All values below are estimates from a machine-learned model of what the named method would give, not calculations or measurements. Some random noise has been added.

For the binding energy of the nearest-neighbour configuration of the Sc-on-Cu substitution and the Cu monovacancy in cuprite Cu2O (remark: all defects neutral), ML-predicted HSE06 yields about 2.9 eV.
In the case of the Ni-on-Ge substitution with an interstitial Cu atom as its nearest neighbour in GeO2 (P3121) (remark: all defects neutral), the defect-pair binding energy from ML-predicted HSE06 is 4.30 eV.
Q: What is the ML-predicted HSE06 association energy (energy released on pairing, with all species neutral) for a single Al interstitial directly beside an interstitial F atom in bulk 2H-WS2? A: about 2.41 eV.
The ML-predicted HSE06 number for the pair dissociation energy (energy needed to split the neutral pair into isolated neutral defects) of the Cl-on-O substitution as a nearest neighbour of the Cl interstitial in Sc2O3 (Ia-3) is 3.0 eV.
For the neutral complex binding energy of the O_i defect and substitutional Si on the O site side by side in TiO2 (P42/mnm), ML-predicted HSE06 yields 5.4 eV.
In this work, the binding energy (drop in energy from two distant neutral defects to one neutral pair) for Cr at an interstitial site paired with one Cu atom in an interstitial position at nearest-neighbour distance in SrTiO3 (I4/mcm) at the ML-predicted HSE06 level is 0.6 eV.
Checked the ML-predicted HSE06 pair binding energy (energy of the isolated neutral defects minus that of the neutral pair) for a pair of adjacent defects in GeO2 (P42/mnm) comprising an interstitial Zr atom and Mg on the Ge sublattice and got 7.2 eV.
What does ML-predicted HSE06 give for the pair binding energy of the vanadium-on-W substitution and an adsorbed Li atom side by side in monolayer WSe2 (remark: all defects neutral)? about 1.92 eV.
